Estimated by a model fitted to DFT

Q: What does estimated HSE06 give for a complex of B at an In site and a K_Ga substitution in crystalline InGaZnO4, with Ga and Zn ordered in rows?
A: The pair binding energy at total charge -1 is 1.15 eV.

Q: What does ML-estimated HSE06 give for the nearest-neighbour pair of Cr at an interstitial site and an extra Cr atom between lattice sites in Si-I (remark: shallow levels aren't counted)?
A: The energy of the +2/+1 transition above the valence band top is 0.51 eV.